In place of calculations or measurements, all entries below give a machine-learned model's estimate of what the named method would yield. Some random noise has been added.

Going by ML-estimated HSE06, the pair binding strength (energy by which the neutral pair lies below its separate neutral constituents) for an extra Ru atom between lattice sites and Zn substituting for Ge in adjacent positions in the germanium lattice should be 1.59 eV.
With the ML-estimated HSE06 functional, the overall cluster binding energy (all species neutral, positive when more stable than the fully separated parts) for a monovacancy with one P and three Be substituted in its first shell in silicon works out to about 6.3 eV.
The table lists the ML-estimated r2SCAN+rVV10 relaxed separation work for the Rh(111)/Si3N4(0001) (α-silicon nitride structure) junction incorporating H at an areal density of 7.7 nm^-2 (remark: this method failed its lab check) as 1.4 J/m2.
Within ML-estimated HSE06, the binding energy (neutral pair relative to its separate neutral parts, positive if bound) for SiGe with an interstitial Zr atom sitting right next to a single Br atom replacing Ge comes to about 2.54 eV.
The ML-estimated HSE06 result for the neutral-pair binding energy (positive when the pair is more stable than its separate neutral parts) of the Se_O substitutional defect and an extra Ru atom between lattice sites in adjacent positions in the polar orthorhombic HfO2 lattice is 0.6 eV.
Question: For a complex of substitutional As on the Ge site and a single Zr atom replacing Ge at nearest-neighbour separation in germanium, what is the pair binding energy (energy of the isolated neutral defects minus that of the neutral pair) in ML-estimated HSE06? Answer: about 1.7 eV.
ML-estimated r2SCAN+rVV10 puts the work of separation (relaxed, with the impurity staying on whichever surface gives the lower energy) for Ti5Si3(10-10) (Mn5Si3 structure) covered first with 9.2 atoms of O per square nanometre and then with Ta(110) (remark: this method has passed no lab check, and failed one on pairs that react) at about 2.7 J/m².
